Predictions of a model fitted to DFT (not simulated directly)

a hexagonal La10Si8O3(10-10) contact to trigonal BaMg2P2(0001) was studied in ML-r²SCAN+rVV10 with HSE06 band edges (remark: this method failed a lab check), where its electron barrier equals 0.27 eV.
Within ML-r²SCAN+rVV10 with HSE06 band edges, a hexagonal C(0001) contact to hexagonal AlN(11-20) (remark: this method failed a lab check) is found to have an electron barrier of 3.52 eV.
Within ML-r²SCAN+rVV10 with HSE06 band edges, a hexagonal V2AlC(0001) contact to tetragonal WO3(001) (remark: this method failed a lab check) is found to have an electron barrier of -0.95 eV.
a rhombohedral Bi(01-15) contact to trigonal Te(10-10) was studied in ML-r²SCAN+rVV10 with HSE06 band edges (remark: this method failed a lab check), where its electron barrier equals 0.20 eV.
a hexagonal Nb5N6(0001) contact to trigonal BaMg2Sb2(10-11) was studied in ML-r²SCAN+rVV10 with HSE06 band edges (remark: this method failed a lab check), where its electron barrier equals 0.10 eV.
a bcc Ta(100) contact to cubic Rb2Te(111), fit 3 was studied in ML-r²SCAN+rVV10 with HSE06 band edges (remark: this method failed a lab check), where its electron barrier equals -0.05 eV.
a fcc Cu(100) contact to rhombohedral Sr2NI(10-14), fit 2 was studied in ML-r²SCAN+rVV10 with HSE06 band edges (remark: this method failed a lab check), where its electron barrier equals 1.26 eV.
Pnma CoB(110) on F-43m CdSe(110) was studied in ML-r²SCAN+rVV10 with HSE06 band edges (remark: this method failed a lab check), where its electron barrier equals -0.18 eV.
Within ML-r²SCAN+rVV10 with HSE06 band edges, a hexagonal Tb(10-11) contact to tetragonal CuGaSe2(103) (remark: this method failed a lab check; 4f levels left out) is found to have an electron barrier of 0.32 eV.
Pm-3m ErMg(110) on Cc Cu2SnS3(010) was studied in ML-r²SCAN+rVV10 with HSE06 band edges (remark: this method failed a lab check; 4f levels left out), where its electron barrier equals -0.20 eV.
a hexagonal AuSn(0001) contact to orthorhombic Sb2Se3(100) was studied in ML-r²SCAN+rVV10 with HSE06 band edges (remark: this method failed a lab check), where its electron barrier equals 0.34 eV.
Within ML-r²SCAN+rVV10 with HSE06 band edges, a trigonal Co2AlSi2(01-11) contact to orthorhombic ZnTiO3(010) (remark: this method failed a lab check) is found to have an electron barrier of 0.56 eV.
a hexagonal NbB2(0001) contact to perovskite YScO3(001) was studied in ML-r²SCAN+rVV10 with HSE06 band edges (remark: this method failed a lab check), where its electron barrier equals 2.20 eV.
Within ML-r²SCAN+rVV10 with HSE06 band edges, a bcc Cs(111) contact to rhombohedral AlF3(0001), fit 2 (remark: this method failed a lab check) is found to have an electron barrier of 1.32 eV.
Within ML-r²SCAN+rVV10 with HSE06 band edges, a rhombohedral HgIn(01-12) contact to SnSe(100) [Pnma] (remark: this method failed a lab check) is found to have an electron barrier of 0.26 eV.
a tetragonal WB(001) contact to hexagonal CuScO2(11-22) was studied in ML-r²SCAN+rVV10 with HSE06 band edges (remark: this method failed a lab check), where its electron barrier equals 2.16 eV.
Within ML-r²SCAN+rVV10 with HSE06 band edges, a TaN(10-10) [P-6m2] contact to cubic BAs(110) (remark: this method failed a lab check) is found to have an electron barrier of 1.15 eV.
Within ML-r²SCAN+rVV10 with HSE06 band edges, Pnnm Ti2Se(010) on Cmcm NaAlF4(010) (remark: this method failed a lab check) is found to have an electron barrier of 1.94 eV.
Within ML-r²SCAN+rVV10 with HSE06 band edges, a C40 TaGe2(10-10) contact to rock-salt LiF(100) (remark: this method failed a lab check) is found to have an electron barrier of 4.71 eV.
an orthorhombic CaAg(010) contact to orthorhombic MgB7(001) was studied in ML-r²SCAN+rVV10 with HSE06 band edges (remark: this method failed a lab check), where its electron barrier equals 0.83 eV.
Within ML-r²SCAN+rVV10 with HSE06 band edges, a tetragonal FePt(001) contact to zinc-blende ZnTe(110) (remark: this method failed a lab check) is found to have an electron barrier of 0.94 eV.
Within ML-r²SCAN+rVV10 with HSE06 band edges, P63/mmc Tl(0001) on R-3c TeO3(11-20) (remark: this method failed a lab check) is found to have an electron barrier of -0.16 eV.
Within ML-r²SCAN+rVV10 with HSE06 band edges, Cmc21 MoP2(010) on Pnma YCuS2(100) (remark: this method failed a lab check) is found to have an electron barrier of 1.15 eV.
a tetragonal ZrAl3(001) contact to rhombohedral Bi2Te3(0001) was studied in ML-r²SCAN+rVV10 with HSE06 band edges (remark: this method failed a lab check), where its electron barrier equals -0.71 eV.